According to ML-DFT-r2SCAN, Ba2Ag5In3 in Ibam has a bulk modulus of 48.9 GPa.